Values estimated by a neural network for materials that may not exist:

With ML-r2SCAN+rVV10, we obtain for K2TlRuBr6 [P2221] a hole mass of 4.5 m0.

Calculations on Sm4N2S3 [C2/m] with ML-HSE06 with spin-orbit coupling where it matters, averaged at 300 K, over all directions yield a HSE06 mean hole effective mass mh* of 0.86 m0.

With ML-r2SCAN+rVV10, without spin-orbit coupling, averaged at 300 K, over all directions, we obtain for SrCuSbS3 [Pmn21] an avg. mh* of 1.99 m0.

With ML-r2SCAN+U+rVV10, we obtain for caesium tetrachlorocobaltate [Pnma] a hole mass of 12.8 m0.

Calculations on C13H15BiFe2 [P-1] with ML-r2SCAN+rVV10 yield a hole mass of 21.1 m0.

With ML-r2SCAN+rVV10, we obtain for strontium dibromide [P-3m1] a hole mass of 1.54 m0.

Calculations on RaAl2S4 [Cccm] with ML-r2SCAN+rVV10 yield a hole mass of 1.41 m0.

With ML-r²SCAN, we obtain for Hf7SiO16 [P2221] a hole mass of 5.3 m0.